* Zr2SnO6 in Pc, no. 7: ML-HSE06 electronic dielectric constant 4.31
* La3AlS6 in R-3, no. 148: ML-r²SCAN high-frequency dielectric constant ε∞ (r2SCAN) 5.79
* Na2Zn(SeO4)2 in R-3m, no. 166: ML-r²SCAN high-frequency dielectric constant ε∞ (r2SCAN) 2.86
* NH4(HF)3F in R3c, no. 161: ML-r²SCAN high-frequency dielectric constant ε∞ (r2SCAN) 1.87